Surrogate-model predictions

{"compound": "tetragonal PaAs₂ (001) with a tetragonal NbIr (101) overlayer", "method": "ML-r2SCAN+rVV10", "interface separation energy [J/m2]": 2.8}
{"compound": "cubic HfPdSn (100) with a cubic LiGa (110) overlayer", "method": "ML-r2SCAN+rVV10", "remark": "this method failed a lab check: work of separation", "interface separation energy [J/m2]": 2}
{"compound": "R-3m PdCoO2(01-15) on R-3m SnSb2Te4(0001)", "method": "ML-r2SCAN+rVV10", "remark": "this method failed a lab check: work of separation", "interface separation energy [J/m2]": 1.4}
{"compound": "Cmc21 MoP2(010) on C2/m Ni3Sn4(100)", "method": "ML-r2SCAN+rVV10", "interface separation energy [J/m2]": 2.5}